Estimates for ideal, clean interfaces

crystal & functional & remark & ideal work of separation [J m⁻²] \\
\hline
Pd$_{16}$S$_7$(110)/TaRu(101) interface & ML-estimated r2SCAN+rVV10 & - & 3.94 \\
Pm-3m CoAl(110) on Fm-3m Co(110) & ML-estimated r2SCAN+rVV10 & - & 3.91 \\
RbO(001)/MgAl$_2$O$_4$(110) interface & ML-estimated r2SCAN+rVV10 & - & 0.3 \\
film of Ca(001) on tungsten carbide-structured MoC(10$\bar{1}$0) & ML-estimated r2SCAN+rVV10 & this method has passed no lab check, and failed one on pairs that react & 2.77 \\